Properties predicted by machine learning

CuLa4Te3 (space group Cmmm) by ML-r2SCAN+rVV10 → bulk over shear modulus 2.34
Pd3Bi3Ga3Sr4 (space group I-42m) by ML-r2SCAN meta-GGA → bulk over shear modulus 2.14
Sr5Ca8Al12Rh2 (space group P6/mmm) by ML-r2SCAN meta-GGA → bulk over shear modulus 1.59
Al8TaMg10Hf (space group R3m) by ML-r2SCAN meta-GGA → bulk over shear modulus 1.70
Y2Sr3O5F2 (space group I4/mmm) by ML-r2SCAN meta-GGA → bulk over shear modulus 2.60
NaHfO2(CO3) (space group Pmn21) by ML-r2SCAN meta-GGA → bulk over shear modulus 2.33
FeZnRbLaO6 (space group Pc) by ML-r2SCAN+U → bulk over shear modulus 2.63
W2GaNaO8 (space group P2/c) by ML-r2SCAN+U → bulk over shear modulus 2.15
Hf4SnC2In (space group Pmmn) by ML-r2SCAN meta-GGA → bulk over shear modulus 1.53
Ti2V4Pt18W5N3 (space group P2/m) by ML-r2SCAN meta-GGA → bulk over shear modulus 2.19
Cu2NiSc3 (space group Cmmm) by ML-r2SCAN meta-GGA → bulk over shear modulus 2.39
Ta8Ca3Sr (space group Cm) by ML-r2SCAN meta-GGA → bulk over shear modulus 2.52
Sc3Rh4Zn (space group P4/mmm) by ML-r2SCAN meta-GGA → bulk over shear modulus 2.30
Cu6Co6Y (space group Immm) by ML-r2SCAN meta-GGA → bulk over shear modulus 2.54
AlRh5Hf (space group P4/mmm) by ML-r2SCAN meta-GGA → bulk over shear modulus 2.33
Cs2MgAg3F14 (space group P1) by ML-r2SCAN meta-GGA → bulk over shear modulus 2.02
CsCuC2 (space group P42/mmc) by ML-r2SCAN meta-GGA → bulk over shear modulus 2.51
FePdGe2 (space group Pmc21) by ML-r2SCAN meta-GGA → bulk over shear modulus 1.85
CaK2P4O12 (space group I-4) by ML-r2SCAN meta-GGA → bulk over shear modulus 1.57
Sn4Ni2Ca3 (space group C2/m) by ML-r2SCAN meta-GGA → bulk over shear modulus 2.02
Cs2Sb4Se11 (space group C2/m) by ML-r2SCAN meta-GGA → bulk over shear modulus 2.00
Sn3RuZr4Ca4O20 (space group P1) by ML-r2SCAN meta-GGA → bulk over shear modulus 2.08
Sn2Pt3Y5 (space group I213) by ML-r2SCAN meta-GGA → bulk over shear modulus 2.74
CrPt3Ba2Sb4 (space group P-4m2) by ML-r2SCAN+rVV10 → bulk over shear modulus 2.56